Ba₃Sn₃Bi₄ (P2/m); ML-r²SCAN; width of the photon-energy range with hyperbolic dispersion 0.000 eV
Sr2Fe(SeO3)2Cl2 (P21/c); ML-r2SCAN+U and HSE06; optical polarizability 22.8 Å³ per formula unit
YMg₂Si₈ (C2/m); ML-r²SCAN; ω_p,max 4.14 eV
K₃AsO₃ (P2₁3); ML-r2SCAN+rVV10 and r2SCAN; piezoelectric voltage constant g_33 maximized over crystal orientation 42 mV m/N